Task: estimate the ML-HSE06 + SOC result for an In0.125Al0.875As0.375P0.625/AlAs1−xPx (x = 0.6875) heterostructure, strained to Hg0.25Cd0.75S (001) (remark: this method failed a lab check).
Answer: hole barrier from the first layer into the second 0.04 eV

Task: estimate the ML-HSE06 + SOC result for an InxAl1−xAs (x = 0.3125)/InAs1−xSbx (x = 0.0625) heterostructure, strained to InP (110) (remark: this method failed a lab check).
Answer: hole barrier from the first layer into the second -0.58 eV

Q: What does ML-HSE06 + SOC give for an Al0.0625Ga0.9375As0.5625Sb0.4375/In0.5Ga0.5As0.875P0.125 heterostructure, strained to InP (001) (remark: this method failed a lab check)?
A: The hole barrier from the first layer into the second is 0.36 eV.

Task: estimate the ML-HSE06 + SOC result for an In0.125Ga0.875As0.6875P0.3125/In0.25Al0.75As0.3125Sb0.6875 heterostructure, strained to In0.875Al0.125As (001) (remark: this method failed a lab check).
Answer: hole barrier from the first layer into the second -0.01 eV

Task: estimate the ML-HSE06 + SOC result for a GaAs/AlAs1−xPx (x = 0.5) heterostructure, strained to GaAs0.3125P0.6875 (001) (remark: this method failed a lab check).
Answer: hole barrier from the first layer into the second 0.93 eV

Task: estimate the ML-HSE06 + SOC result for a CdSe/GaSb heterostructure, strained to Al0.875Ga0.125Sb (001) (remark: this method failed a lab check).
Answer: hole barrier from the first layer into the second -1.41 eV

Q: What does ML-HSE06 + SOC give for an InxGa1−xP (x = 0.5)/Si heterostructure, strained to AlAs0.875Sb0.125 (110) (remark: this method failed a lab check)?
A: The hole barrier from the first layer into the second is -0.34 eV.

Q: What does ML-HSE06 + SOC give for a GaAs1−xPx (x = 0.125)/GaAs1−xPx (x = 0.3125) heterostructure, strained to Hg0.3125Mg0.6875S (110) (remark: this method failed a lab check)?
A: The hole barrier from the first layer into the second is 0.05 eV.

Q: What does ML-HSE06 + SOC give for an In0.8125Ga0.1875As0.375P0.625/In0.625Al0.375As0.5625Sb0.4375 heterostructure, strained to GaP0.1875Sb0.8125 (001) (remark: this method failed a lab check)?
A: The hole barrier from the first layer into the second is -0.47 eV.

Q: What does ML-HSE06 + SOC give for InP/In0.4375Ga0.5625As on GaAs(110) (remark: this method failed a lab check)?
A: The hole barrier from the first layer into the second is -0.43 eV.

Task: estimate the ML-HSE06 + SOC result for an In0.25Ga0.75As0.3125P0.6875/AlxGa1−xAs (x = 0.3125) heterostructure, strained to GaAs (001) (remark: this method failed a lab check).
Answer: hole barrier from the first layer into the second -0.09 eV

Task: estimate the ML-HSE06 + SOC result for a Zn0.3125Cd0.25Mg0.4375Se/HgxMg1−xSe (x = 0.25) heterostructure, strained to Ge0.875Sn0.125 (110) (remark: this method failed a lab check).
Answer: hole barrier from the first layer into the second -0.06 eV

Task: estimate the ML-HSE06 + SOC result for an In0.375Al0.625As0.75Sb0.25/AlP1−xSbx (x = 0.625) heterostructure, strained to In0.25Al0.75Sb (001) (remark: this method failed a lab check).
Answer: hole barrier from the first layer into the second -0.02 eV

Q: What does ML-HSE06 + SOC give for an InxAl1−xAs (x = 0.875)/Hg0.375Cd0.625S0.625Te0.375 heterostructure, strained to AlSb (001) (remark: this method failed a lab check)?
A: The hole barrier from the first layer into the second is 0.30 eV.

Q: What does ML-HSE06 + SOC give for an InxAl1−xAs (x = 0.25)/In0.375Ga0.625As0.6875Sb0.3125 heterostructure, strained to InP (001) (remark: this method failed a lab check)?
A: The hole barrier from the first layer into the second is -0.70 eV.

Task: estimate the ML-HSE06 + SOC result for In0.4375Ga0.5625As/Al0.5625Ga0.4375As on In0.5Ga0.5As(001) (remark: this method failed a lab check).
Answer: hole barrier from the first layer into the second 0.17 eV

Task: estimate the ML-HSE06 + SOC result for Zn0.5Cd0.5Se/Cd0.5625Mg0.4375S0.6875Te0.3125 on Zn0.625Cd0.375Se(001) (remark: this method failed a lab check).
Answer: hole barrier from the first layer into the second -0.21 eV

Task: estimate the ML-HSE06 + SOC result for an In0.5Al0.0625Ga0.4375As/GaAs1−xSbx (x = 0.125) heterostructure, strained to InP (001) (remark: this method failed a lab check).
Answer: hole barrier from the first layer into the second -0.28 eV

Q: What does ML-HSE06 + SOC give for a Si1−xGex (x = 0.71875)/Ge heterostructure, strained to Si0.75Ge0.25 (110) (remark: this method failed a lab check)?
A: The hole barrier from the first layer into the second is -0.31 eV.

Task: estimate the ML-HSE06 + SOC result for an InxAl1−xP (x = 0.75)/Hg0.125Zn0.125Mg0.75S heterostructure, strained to Ge (110) (remark: this method failed a lab check).
Answer: hole barrier from the first layer into the second 1.55 eV

Task: estimate the ML-HSE06 + SOC result for In0.3125Ga0.6875As0.375P0.625/Al0.4375Ga0.5625As on InAs(110) (remark: this method failed a lab check).
Answer: hole barrier from the first layer into the second 0.02 eV

Q: What does ML-HSE06 + SOC give for a GaAs1−xSbx (x = 0.6875)/In0.625Al0.375As0.5625P0.4375 heterostructure, strained to GaSb (110) (remark: this method failed a lab check)?
A: The hole barrier from the first layer into the second is 0.69 eV.

Task: estimate the ML-HSE06 + SOC result for an InxAl1−xP (x = 0.75)/Al0.0625Ga0.9375As0.75P0.25 heterostructure, strained to Sn (110) (remark: this method failed a lab check).
Answer: hole barrier from the first layer into the second -0.53 eV

Task: estimate the ML-HSE06 + SOC result for an In0.0625Al0.8125Ga0.125P/Si1−xGex (x = 0.59375) heterostructure, strained to Si (001) (remark: this method failed a lab check).
Answer: hole barrier from the first layer into the second -1.22 eV